{"compound": "orthorhombic Au3KGeS4", "space_group": "Cmcm", "system": "T = 300 K", "method": "ML-r2SCAN meta-GGA", "lattice thermal conductivity κ_pure of isotopically pure material [W m-1 K-1]": 0.70}
{"compound": "triclinic C7H9CoNO7", "space_group": "P-1", "system": "T = 300 K", "method": "ML-r2SCAN+U", "lattice thermal conductivity κ_pure of isotopically pure material [W m-1 K-1]": 2.45}
{"compound": "orthorhombic Cu6Cs9Te10S5", "space_group": "Cmcm", "system": "T = 300 K", "method": "ML-r2SCAN+rVV10", "lattice thermal conductivity κ_pure of isotopically pure material [W m-1 K-1]": 0.35}
{"compound": "ZnAl2SnP4", "space_group": "I-42m", "system": "temperature: 300", "method": "ML-r2SCAN+rVV10", "κ_L (avg., isotopically pure, 300 K, r2SCAN-BTE) [W m-1 K-1]": 37}
{"compound": "monoclinic BaMnAs2O8", "space_group": "C2/m", "system": "T = 300 K", "method": "ML-r2SCAN+U", "lattice thermal conductivity κ_pure of isotopically pure material [W m-1 K-1]": 2.34}
{"compound": "orthorhombic NpCuLiSe3", "space_group": "Cmcm", "system": "T = 300 K", "method": "ML-r2SCAN meta-GGA", "lattice thermal conductivity κ_pure of isotopically pure material [W m-1 K-1]": 2.56}
{"compound": "tetragonal Al2ZnS4", "space_group": "I-4", "method": "ML-r2SCAN meta-GGA", "κ_L (avg., isotopically pure, 300 K, r2SCAN-BTE) [W m-1 K-1]": 14.0}
{"compound": "triclinic LaAsW2Au4O15", "space_group": "P1", "system": "T = 300 K", "method": "ML-r2SCAN meta-GGA", "lattice thermal conductivity κ_pure of isotopically pure material [W m-1 K-1]": 1.82}